These calculated values have been blurred a little, so none is exact.

For a substitutional S impurity at the O site neighboring a substitutional Si impurity at the Ga site in monoclinic Ga2O3, the approximate DFT-HSE06 metastable transition level ε(+1/+2) measured down from the CBM is about 3.7 eV.
In this work, the hole injection barrier for Ag3Sn on ZnO(10-10) (remark: this method failed its lab check) at the approximate r2SCAN with HSE06 band edges level is about 2.68 eV.
In the case of a substitutional N impurity at the O site neighboring a substitutional Y impurity at the Zr site in ordered Hf0.5Zr0.5O2 (Pc, #7, an ordered alloy) (remark: the host may rearrange around N_O–Y_Zr(+4); N_O–Y_Zr(+4) may not be converged; the host may rearrange around N_O(+5); N_O(+5) may not be converged), the pair binding energy for N_O^+5 + Y_Zr^-1 -> (N_O-Y_Zr)^+4 (energy cost of separating the pair) from approximate DFT-HSE06 is 0.51 eV.
For the interface segregation energy with respect to a bulk-like site in GaN of Sc in place of Al or Ga at the interface of Al0.25Ga0.75N on GaN(0001) (0.95×10¹⁴ per cm²), approximate DFT-r2SCAN yields about 0.0 eV.
The entry for a R3m BaTiO3 (11-20)/R-3m RbNdO2 (10-14) stack (remark: 4f levels left out) records the approximate r2SCAN+rVV10 with HSE06 band edges conduction band offset of the film with respect to the substrate as about -2.7 eV.
Our approximate DFT-HSE06 estimate of the pair binding energy for neutral defects (energy cost of separating the pair) for Mg on Ti's site next to a vacancy of Sr in tetragonal SrTiO3 (I4/mcm) (remark: sensitive to the host's soft mode; the perfect host can distort, which the reference lacks; the host may rearrange around Mg_Ti–v_Sr(0); the host may rearrange around Mg_Ti(0); the host may rearrange around v_Sr(0)) is 1.0 eV.
Approximate HSE06 with spin–orbit coupling predicts the valence band offset of the first layer with respect to the second layer for the InGaP (In content 75%)–In0.0625Al0.9375As0.25P0.75 heterointerface, pseudomorphic on GaAs(110) to be 0.41 eV.
When C substituting for Ge or Si at the Si/Si0.75Ge0.25(001) interface (0.41×10¹⁴ per cm²) (remark: the alloy is an ordered stand-in) is treated with approximate DFT-r2SCAN, the change in band lineup (Si minus Si0.75Ge0.25) is 0.0 eV.
Result for ZrNBr on WS2, approximate r2SCAN+rVV10 with HSE06 band edges level, conduction band offset of the top layer with respect to the bottom layer: about -0.85 eV.
The approximate r2SCAN+rVV10 with HSE06 band edges conduction band offset of the top layer with respect to the bottom layer for SnSb2Te4 on SnSe2 (remark: unreliable, as it has next to no gap) is about 0.3 eV.
Approximate r2SCAN with HSE06 band edges electron injection barrier for FeGe/InGaAs2 (001) (remark: this method failed a lab check: a barrier's change between two contacts on one III–V crystal; this method failed a lab check: a barrier's change between two nitrides or other such compounds on Si or Ge): 0.6 eV.
Here the grain-boundary segregation free energy ΔG_seg for nickel containing dissolved nitrogen at 650 kelvin is given by approximate DFT-r2SCAN as -0.6 eV.
Going by approximate r2SCAN+rVV10, the work of separation W_sep for Fm-3m ZrO2 (111)/R-3 Ba2BiSbO6 (0001) should be about 0.0 J m-2.
Turning to Al0.3125Ga0.6875N/In0.0625Al0.9375N on GaN(0001), the approximate HSE06 with spin–orbit coupling conduction band offset of the second layer with respect to the first layer amounts to 0.7 eV.
Next is migration of the Fe interstitial in aluminum arsenide AlAs (F-43m, #216, zinc-blende, q=0, unpaired electrons: 2), where approximate DFT-HSE06 puts the energy barrier for three-dimensional migration at 1.03 eV.
Note on migration of the B interstitial in Si2N2O (Cmc2_1, #36, orthorhombic, q=-1): upper limit of the migration energy for three-dimensional diffusion with approximate DFT-r2SCAN is 3.8 eV.
We consider migration of the Mg interstitial in gallium phosphide GaP (F-43m, #216, zinc-blende, q=+2), for which the approximate DFT-HSE06 energy barrier for three-dimensional migration is about 0.57 eV.
